Surrogate-model predictions

The Ga_O-W_Ga pair in β-Ga2O3 was studied in ML-predicted HSE06, where its complex binding energy for total charge +5 equals -1.47 eV.